# Approximate values from a learned model for known or invented materials

amorphous Zr13.9Hf9.8Si6.6Ba4.5O65.2 was studied in ML-r2SCAN+rVV10 (remark: a learned potential made the glass), where its formation energy E_f equals -3.52 eV/atom.

amorphous Ge50Te26In24 oxide was studied in ML-r2SCAN+rVV10 (remark: a learned potential made the glass), where its formation energy E_f equals -1.60 eV/atom.

Within ML-r2SCAN+rVV10, amorphous Sc24.6Ba19.3O56.1 (remark: a learned potential made the glass) is found to have a formation energy E_f of -3.44 eV/atom.

Within ML-r2SCAN+rVV10, amorphous Ge19Te62Se19 (remark: a learned potential made the glass) is found to have a formation energy E_f of 0.02 eV/atom.

amorphous Si–Ca–Al–O–N (22.5 at.% Si, 11.9 at.% Ca, 8.1 at.% Al, 34.5 at.% O and 23 at.% N) was studied in ML-r2SCAN+rVV10 (remark: a learned potential made the glass), where its formation energy E_f equals -2.38 eV/atom.

Within ML-r2SCAN, amorphous WAlZrB (atomic ratio W:Al:Zr:B = 42:30:7:21) (remark: a learned potential made the glass) is found to have a formation energy E_f of 0.01 eV/atom.

Within ML-r2SCAN+rVV10, amorphous Sn65W21Ge14 oxide (remark: a learned potential made the glass) is found to have a formation energy E_f of -1.82 eV/atom.

Within ML-r2SCAN+rVV10, amorphous La30.2Al7.1P2O60.8 (remark: a learned potential made the glass) is found to have a formation energy E_f of -3.60 eV/atom.

amorphous Si63H24N13 at 2.137 g/cm³ was studied in ML-r2SCAN+rVV10 (remark: a learned potential made the glass), where its formation energy E_f equals -0.05 eV/atom.

amorphous 69GeO2–13TiO2–12HfO2–6TeO2 (mol%) was studied in ML-r2SCAN+rVV10 (remark: a learned potential made the glass), where its formation energy E_f equals -2.12 eV/atom.

Within ML-r2SCAN+rVV10, amorphous AlGeAsSe (atomic ratio Al:Ge:As:Se = 29:51:6:14) (remark: a learned potential made the glass) is found to have a formation energy E_f of -0.24 eV/atom.

amorphous Fe92Mg8 oxide was studied in ML-r2SCAN+rVV10 (remark: a learned potential made the glass), where its formation energy E_f equals -2.07 eV/atom.

amorphous SiAsSe (atomic ratio Si:As:Se = 22:24:54) was studied in ML-r2SCAN+rVV10 (remark: a learned potential made the glass), where its formation energy E_f equals -0.23 eV/atom.

Within ML-r2SCAN+rVV10, amorphous Ta22Si6.2Ti1.5O70.3 (remark: a learned potential made the glass) is found to have a formation energy E_f of -3.02 eV/atom.

amorphous Hf21.4La12.3Ba2.5O63.8 was studied in ML-r2SCAN+rVV10 (remark: a learned potential made the glass), where its formation energy E_f equals -3.73 eV/atom.

Within ML-r2SCAN+rVV10, amorphous B15.9La13.7Nb7.4O63 (remark: a learned potential made the glass) is found to have a formation energy E_f of -3.14 eV/atom.